Surrogate-model predictions (not simulated directly):

With ML-r2SCAN+rVV10, we obtain for the (11-20) surface plane of BReON2H (No. 160) an E_vac − E_VBM of 4.8 eV.